Rough figures, taken from calculations and perturbed at random

With approximate HSE06 hybrid DFT, we obtain for Cl migration by the interstitial mechanism in Al2O3 [C2/m] (θ-phase, charge +1) a migration barrier E<sub>m</sub> in the [0 1 0] direction of 0.02 eV.